Estimates for ideal, clean interfaces

Within ML-predicted r²SCAN+rVV10, the NiMnSb(110)/gallium arsenide (110) interface (remark: this method failed a lab check: work of separation) is found to have a W_sep of 1.9 J/m^2.
Within ML-predicted r²SCAN+rVV10, the HfW₂(110)/chromia(011̄2) interface (remark: this method failed a lab check: work of separation) is found to have a W_sep of 3.2 J/m^2.
the niobium(110)/indium arsenide (100) interface was studied in ML-predicted r²SCAN+rVV10 (remark: this method failed a lab check: work of separation), where its W_sep equals 2.8 J/m^2.
Within ML-predicted r²SCAN+rVV10, P-6m2 NbN(10-10) on P63/mmc WB2(10-12) is found to have a W_sep of 2.6 J/m^2.
Ibam Ti6Ge5(010) on P63/mmc Mg(10-10) was studied in ML-predicted r²SCAN+rVV10, where its W_sep equals 1.7 J/m^2.
Within ML-predicted r²SCAN+rVV10, the hafnium pentatelluride (021)/tantalum nitride (112̄0) (P6̄m2) interface is found to have a W_sep of 1.8 J/m^2.
Within ML-predicted r²SCAN+rVV10, the CuMnAs(100)/Ti₃Se₄(101̄0) interface is found to have a W_sep of 1.3 J/m^2.
the silver(110)/thallium bismuth sulfide (101̄1) interface was studied in ML-predicted r²SCAN+rVV10 (remark: this method failed a lab check: work of separation), where its W_sep equals 0.9 J/m^2.
Within ML-predicted r²SCAN+rVV10, the molybdenum disilicide-type tungsten disilicide (110)/silver(001) interface (remark: this method has passed no lab check, and failed one on pairs that react) is found to have a W_sep of 2.3 J/m^2.
Within ML-predicted r²SCAN+rVV10, the NbIr₃(111)/CaZn₂As₂(0001) interface (remark: this method failed a lab check: work of separation) is found to have a W_sep of 2.2 J/m^2.
Within ML-predicted r²SCAN+rVV10, Pm-3m RuAl(110) on Pm-3m ScAl3(100) is found to have a W_sep of 4 J/m^2.
CuAu(101) on NaTaO3(010) (orthorhombic perovskite structure) was studied in ML-predicted r²SCAN+rVV10 (remark: this method failed a lab check: a work of adhesion's change between two substrates), where its W_sep equals 0.6 J/m^2.
P63/mmc Pt2Si3(10-10) on P-3m1 Ta2C(01-11) was studied in ML-predicted r²SCAN+rVV10, where its W_sep equals 2.9 J/m^2.
Within ML-predicted r²SCAN+rVV10, I4/mmm NbGa3(101) on Im-3m Cr(110) is found to have a W_sep of 3.6 J/m^2.
the Ti₅Te₄(100)/potassium telluride (111) interface was studied in ML-predicted r²SCAN+rVV10 (remark: this method failed a lab check: work of separation), where its W_sep equals 0.2 J/m^2.
Within ML-predicted r²SCAN+rVV10, Im-3m Nb(110) on R-3m Ba2NF(01-12) (remark: this method failed a lab check: work of separation) is found to have a W_sep of 0.6 J/m^2.
Within ML-predicted r²SCAN+rVV10, the Cu₃Au(110)/NdRhO₃(100) interface (remark: this method failed a lab check: work of separation) is found to have a W_sep of 2.4 J/m^2.
Within ML-predicted r²SCAN+rVV10, Pm-3m TbHg(100) on Fd-3m MgCu2(100) is found to have a W_sep of 2.6 J/m^2.
Within ML-predicted r²SCAN+rVV10, the silica(110) (I4̄2d)/Sb₂TeSe₂(0001) interface is found to have a W_sep of 0.5 J/m^2.
Pnnm PtGe2(101) on Fm-3m TbAs(100) was studied in ML-predicted r²SCAN+rVV10, where its W_sep equals 1.3 J/m^2.
Within ML-predicted r²SCAN+rVV10, the anti-CdI2-type tantalum hemicarbide (0001)/Cu₃Au(111) interface (remark: this method has passed no lab check, and failed one on pairs that react) is found to have a W_sep of 4.3 J/m^2.
Fd-3m MgAl2O4(100) on I4mm Pb2ZrTiO6(110) [perovskite (100)] was studied in ML-predicted r²SCAN+rVV10, where its W_sep equals 2.1 J/m^2.
the discandium carbide (011̄1)/ruthenium ditelluride (100) interface was studied in ML-predicted r²SCAN+rVV10 (remark: this method failed a lab check: work of separation), where its W_sep equals 1.8 J/m^2.
R-3m NaHF2(01-12) on P3221 SiO2(10-11) was studied in ML-predicted r²SCAN+rVV10, where its W_sep equals 1.5 J/m^2.